Surrogate-model predictions

Compound & Symmetry & System & Method & Remark & Result \\
\hline
monoclinic hafnia & P2$_1$/c & nearest-neighbor $\mathrm{La_{Hf}}$–$\mathrm{Si_{O}}$ pair & ML-predicted HSE06 hybrid DFT & - & binding energy (positive if they attract) (La_Hf(-1) + Si_O(0) → La_Hf–Si_O(-1)) 0.71 eV \\
HfZrO4 & Pc & Zn on Hf's site next to interstitial Co, an ordered alloy & ML-predicted HSE06 hybrid DFT & shallow levels aren't counted & transition level above valence band (-1/-2) 4.51 eV \\
rutile germania & - & nearest-neighbor $\mathrm{C_{O}}$–$\mathrm{Y_{Ge}}$ pair & estimated HSE06 hybrid DFT & - & binding energy (positive if they attract) (between neutral defects) 1.92 eV \\
magnesium oxide & - & $\mathrm{v_{O}}$-mediated $\mathrm{Br_{O}}$ diffusion, 3+ charge state & ML-predicted HSE06 hybrid DFT & - & migration barrier 2.51 eV \\
corundum aluminum oxide & R$\bar{3}$c & $\mathrm{v_{O}}$-mediated $\mathrm{I_{O}}$ diffusion, 1- charge state & ML-r2SCAN meta-GGA & - & migration barrier 5.15 eV \\
3C-silicon carbide & F$\bar{4}$3m & $\mathrm{v_{C}}$-mediated $\mathrm{F_{C}}$ diffusion, neutral charge state & ML-estimated r2SCAN meta-GGA & - & migration barrier 3.97 eV \\
CaF2 & Fm-3m & Ga migration by the interstitial mechanism, fluorite-type, charge +1 & ML-HSE06 hybrid DFT & - & migration barrier 1.15 eV \\
β-Ga2O3 & C2/m & F on O's site next to interstitial Fe & ML-estimated HSE06 hybrid DFT & - & binding energy (positive if they attract) (F_O(+1) + Fe_i(+1) → F_O–Fe_i(+2)) -0.45 eV \\
silicon & - & nearest-neighbor $\mathrm{Fe_{Si}}$–$\mathrm{Se_{Si}}$ pair & estimated HSE06 hybrid DFT & - & binding energy (positive if they attract) (Fe_Si(0) + Se_Si(0) → Fe_Si–Se_Si(0)) 0.88 eV \\
Si2N2O & Cmc21 & W on Si's site next to interstitial Be & ML-predicted HSE06 hybrid DFT & - & binding energy (positive if they attract) (between neutral defects) 1.6 eV \\
2H-tungsten diselenide & P6$_3$/mmc & nearest-neighbor $\mathrm{Ta_{W}}$–$\mathrm{Mn_{i}}$ pair & ML-predicted HSE06 hybrid DFT & shallow levels aren't counted & transition level above valence band (+1/0) 1.23 eV \\
zincblende zinc sulphide & F$\bar{4}$3m & nearest-neighbor $\mathrm{C_{S}}$–$\mathrm{v_{Zn}}$ pair & ML-estimated HSE06 hybrid DFT & - & binding energy (positive if they attract) (C_S(+2) + v_Zn(+1) → C_S–v_Zn(+3)) 3.05 eV \\
rutile TiO2 & P42/mnm & Cu on Ti's site next to F on O's site & ML-HSE06 hybrid DFT & shallow levels aren't counted & transition level above valence band (+2/+1) 0.2 eV \\
bixbyite indium(III) oxide & - & nearest-neighbor $\mathrm{O_{In}}$–$\mathrm{W_{In}}$ pair & ML-HSE06 hybrid DFT & - & binding energy (positive if they attract) (O_In(-1) + W_In(+3) + e⁻ → O_In–W_In(+1)) 2.25 eV \\
zinc-blende ZnSe & F-43m & C on Se's site next to N on Se's site & ML-predicted HSE06 hybrid DFT & - & binding energy (positive if they attract) (between neutral defects) 0.3 eV \\
CuAu-I ordered InGaAs$_2$ & P$\bar{4}$m2 & nearest-neighbor $\mathrm{C_{As}}$–$\mathrm{N_{i}}$ pair, ordered mixed crystal & surrogate HSE06 hybrid DFT & - & binding energy (positive if they attract) (C_As(-1) + N_i(+1) → C_As–N_i(0)) 1.28 eV \\
monoclinic IGZO & P2/m & nearest-neighbor $\mathrm{Y_{In}}$–$\mathrm{Y_{In}}$ pair, ordered mixed crystal & ML-estimated HSE06 hybrid DFT & - & binding energy (positive if they attract) (between neutral defects) 0.05 eV \\
wurtzite GaN & P63mc & Be on Ga's site next to Cu on Ga's site & ML-HSE06 hybrid DFT & shallow levels aren't counted & transition level above valence band (-1/-2) 1.14 eV \\
β-Si3N4 & P63/m & Hf on Si's site next to S on N's site & surrogate HSE06 hybrid DFT & shallow levels aren't counted & transition level above valence band (+1/0) 3.81 eV \\
rutile SnO2 & P42/mnm & C on Sn's site next to Cd on Sn's site & surrogate HSE06 hybrid DFT & - & binding energy (positive if they attract) (C_Sn(0) + Cd_Sn(0) → C_Sn–Cd_Sn(0)) 1.42 eV \\
gallium phosphide & - & nearest-neighbor $\mathrm{S_{P}}$–$\mathrm{O_{i}}$ pair & ML-HSE06 hybrid DFT & - & binding energy (positive if they attract) (between neutral defects) 0.16 eV \\
2H-molybdenum disulphide & - & nearest-neighbor $\mathrm{B_{Mo}}$–$\mathrm{N_{S}}$ pair & ML-HSE06 hybrid DFT & - & binding energy (positive if they attract) (B_Mo(0) + N_S(0) → B_Mo–N_S(0)) 0.38 eV \\
diamond-cubic Ge & Fd-3m & B on Ge's site next to Co on Ge's site & estimated HSE06 hybrid DFT & shallow levels aren't counted & transition level above valence band (0/-1) 0.03 eV \\
indium phosphide & - & defect pair of a H interstitial and a vanadium interstitial & surrogate HSE06 hybrid DFT & - & binding energy (positive if they attract) (H_i(+1) + vanadium_i(+1) → H_i–vanadium_i(+2)) 0.58 eV \\
zincblende SiGe & - & nearest-neighbor $\mathrm{C_{Si}}$–$\mathrm{Ni_{i}}$ pair, ordered mixed crystal & ML-HSE06 hybrid DFT & - & binding energy (positive if they attract) (C_Si(0) + Ni_i(+1) → C_Si–Ni_i(+1)) 0.14 eV \\
tetragonal zirconium silicate & I4$_1$/amd & nearest-neighbor $\mathrm{Cd_{Si}}$–$\mathrm{Ge_{Zr}}$ pair & ML-predicted HSE06 hybrid DFT & - & binding energy (positive if they attract) (Cd_Si(-2) + Ge_Zr(0) → Cd_Si–Ge_Zr(-2)) 0.61 eV \\
alpha-quartz silica & P3$_2$21 & nearest-neighbor $\mathrm{Fe_{i}}$–$\mathrm{O_{i}}$ pair & ML-HSE06 hybrid DFT & shallow levels aren't counted & transition level above valence band (-1/-2) 6.72 eV \\
rhombohedral perovskite LAO & - & nearest-neighbor $\mathrm{F_{O}}$–$\mathrm{Re_{La}}$ pair & ML-estimated HSE06 hybrid DFT & shallow levels aren't counted & transition level above valence band (+4/+3) 1.58 eV \\
wurtzite AlN & P63mc & B on Al's site next to Sn on Al's site & ML-estimated HSE06 hybrid DFT & shallow levels aren't counted & transition level above valence band (+1/-1) 4.27 eV \\
zincblende boron nitride & - & nearest-neighbor $\mathrm{Fe_{B}}$–$\mathrm{Co_{i}}$ pair & ML-estimated HSE06 hybrid DFT & - & binding energy (positive if they attract) (Fe_B(-1) + Co_i(+1) → Fe_B–Co_i(0)) 2.06 eV \\
zircon-type hafnium silicate & - & nearest-neighbor $\mathrm{Ta_{Hf}}$–$\mathrm{Be_{i}}$ pair & ML-estimated HSE06 hybrid DFT & shallow levels aren't counted & transition level above valence band (-2/-3) 6.6 eV \\
Ti & P63/mmc & Cl migration by the vacancy mechanism, hcp, on Ti's site, paired with a vacancy of Ti & surrogate r2SCAN meta-GGA & - & migration barrier 1 eV \\